These calculated values have been blurred a little, so none is exact

- monoclinic HfO2, S on O's site next to Sn on Hf's site: approximate HSE06 (remark: a level of S_O–Sn_Hf may be missing) charge transition level (+2/0) below the conduction band minimum 3.45 eV
- α-quartz SiO2, Ge on the Si site beside B substituting for Si: approximate HSE06 complex binding energy for total charge +1 0.22 eV